Properties predicted by machine learning (not calculations).

When a Nb2CS2 contact to 1L-MoSSe (Se side down) is calculated with ML-r2SCAN+rVV10 with HSE06 band edges (remark: this method failed a lab check), the barrier height ΦBn is 1.73 eV.